Estimates for ideal, clean interfaces

According to surrogate r2SCAN+rVV10, the FePt(001) (P4/mmm)/ZrO2(001) (P4_2/nmc) interface (remark: this method failed a lab check: work of separation) has a work of separation of 1.97 J/m².

According to surrogate r2SCAN+rVV10, Fm-3m ThSe(100) on P-62m CaAgAs(10-10) (remark: this method failed a lab check: work of separation) has a work of separation of 1.36 J/m².

At the surrogate r2SCAN+rVV10 level, the Nb5Te4(100) (I4/m)/SrMoO4(112) (I4_1/a) interface (remark: this method failed a lab check: work of separation) shows a work of separation of 0.38 J/m².

At the surrogate r2SCAN+rVV10 level, Pm-3m NdCd(100) on Pnma ZrPtGe(100) shows a work of separation of 3.7 J/m².